Estimates, from a fitted model

For each compound: ML-estimated resistivity ρ [μΩ cm]; ML-estimated formation enthalpy [eV/at.]; ML-estimated highest zone-center phonon frequency [meV]; ML-estimated total thermal conductivity [W/(cm K)]; ML-estimated indentation hardness [GPa]
Ce3Ir4Si4 [Immm] | 141 -1.05 50.2 0.0308 8.5
AlSn6V6 | 160 -0.18 45.5 0.0309 5.3
Al10Ge4Mg3Ru29 | 135 -0.34 50.3 0.089 8.4
Ga2SbY5 | 178 -0.76 24.9 0.0160 4.12
Nb3S4 | 325 -1.23 52.0 0.0327 5.9
NY2 | 55 -1.31 49.1 0.183 4.61
CeGe4Mo | 123 -0.46 34.4 0.0428 5.6
C2GeZr3 | 36.1 -1.02 74.4 0.270 4.12